A fitted model's guesses for materials that may not exist.

formula  symmetry  system  theory  remark  result
YAg(111)/cubic C(111) interface, lattice match 2  -  -  ML-r2SCAN+rVV10 with HSE06 band edges  this method failed a lab check  n-type SBH 4.13 eV
Ba3FeF9  Pnma, orthorhombic  -  ML-r2SCAN+U  without LO-TO splitting  highest-frequency Γ mode without LO–TO splitting 532 1/cm
K3AuO3  P42/mnm, tetragonal  -  ML-DD-RSH-CAM with spin-orbit coupling  -  predicted bandgap energy 5.29 eV
Bi6MoO12  R-3, rhombohedral  native O interstitial  ML-r2SCAN+rVV10 with HSE06 band edges  further charges may be stable  (0/−) CTL above the VBM 0.98 eV